Q: What does ML-RPBE give for orthorhombic SnPdCa(1 0 1) surface in Pnma?
A: The RPBE adsorption energy of O is -0.70 eV.